Estimates for ideal, clean interfaces

* Pm-3m Ca3PN(110) on F-43m ScAuSn(110): surrogate r2SCAN+rVV10 interfacial work of separation 1.5 J m⁻²
* Na2PtO2(011) (Immm) covered by MoB(001) (I4_1/amd): surrogate r2SCAN+rVV10 (remark: this method failed a lab check: work of separation) interfacial work of separation 0.9 J m⁻²